ML estimates for materials that may not exist (not simulated directly):

ML-r2SCAN meta-GGA gives Li3ReO6H2 (P21/m) an estimated band-gap energy of 3.6 eV.